Values estimated by a neural network for possibly hypothetical materials (not first-principles results).

amorphous Mo48B39Co9W4 by ML-r²SCAN (remark: a learned potential made the glass) -> volumetric mass density 9.1 g/cm³
monoclinic K₄As₂O₇ [C2/c, no. 15] by ML-r²SCAN -> predicted band gap 4.3 eV
amorphous SiO₂/HfO₂ with a mixed-oxide dipole layer (75% Ba, 25% Pb) by ML-r²SCAN (remark: a learned potential made the glass; this method failed a lab check; the HfO2 is largely crystalline) -> threshold-voltage change (ΔV_TH) -1.32 V
orthorhombic Li₂TiMn₂Ni₄O₁₁ [Cmce, no. 64] by ML-r2SCAN+U (remark: without LO-TO splitting) -> maximum zone-center phonon frequency (no LO-TO splitting) 716 1/cm
YGa/AlN(101̄0) interface by ML-r2SCAN with HSE06 band edges (remark: this method failed a lab check) -> electron barrier height 2.4 eV
rhombohedral FrBaErAmTe₄ [R3̄m, no. 166] by ML-HSE06 (remark: 4f levels left out) -> predicted band gap 0.6 eV
MnW6ReSe16 [I4/mmm] by ML-HSE06 -> predicted band gap 0.0 eV
Zn on CdZnTe2(110) by ML-r²SCAN -> γ_int 0.6 J/m2
Al₂O₃ with a crystalline AlW overlayer, interfacial oxygen 7 nm⁻² by ML-r²SCAN (remark: a learned potential made the glass; this method failed a lab check) -> metal gate effective work function 4.0 eV
orthorhombic La₃IrAs [Cmcm, no. 63] by ML-r2SCAN+rVV10 -> predicted band gap 0.0 eV
amorphous SiO2/HfO2 with an oxide layer of 75% Ta and 25% Hg by ML-r²SCAN (remark: a learned potential made the glass; this method failed a lab check; the HfO2 is largely crystalline) -> threshold-voltage change (ΔV_TH) -0.52 V
monoclinic Cu₂InTe₂S [C2/m, no. 12], (201̄) facet by ML-r²SCAN -> WF 5.2 eV